ML-r2SCAN meta-GGA gives HfRuIr (Imma) a single-crystal elastic constant C13 of 199 GPa.

ML-r2SCAN meta-GGA predicts that EuMn₂P₂ (I4/mmm) has a single-crystal elastic constant C13 of 34 GPa.

ML-r2SCAN meta-GGA gives Nd₂Ni₃Si₅ (Ima2) a single-crystal elastic constant C13 of 82 GPa.

ML-r2SCAN+rVV10 gives C₄H₁₂BKO₁₂Sr (P1) a single-crystal elastic constant C13 of 27 GPa.

ML-r2SCAN meta-GGA gives Zr3Ir4Al (R-3m) a single-crystal elastic constant C13 of 147 GPa.

ML-r2SCAN meta-GGA predicts that Zr₂RuC₄ (Ibam) has a single-crystal elastic constant C13 of 150 GPa.

ML-r2SCAN meta-GGA predicts that Ag₄NiF (P4/mmm) has a single-crystal elastic constant C13 of 93 GPa.

ML-r2SCAN meta-GGA gives ZnAg₅ (P4/mmm) a single-crystal elastic constant C13 of 96 GPa.

ML-r2SCAN meta-GGA gives Sr6Li4Sc2O15 (I4/mmm) a single-crystal elastic constant C13 of 58 GPa.

ML-r2SCAN meta-GGA gives Ca₂La₁₈Cu₁₂B₃Sb₇ (Pc) a single-crystal elastic constant C13 of 37 GPa.

ML-r2SCAN meta-GGA predicts that Ba₃Ta₂Se₅Y₂ (Pnma) has a single-crystal elastic constant C13 of 37 GPa.

ML-r2SCAN meta-GGA gives ZrMgCu (P4/nmm) a single-crystal elastic constant C13 of 62 GPa.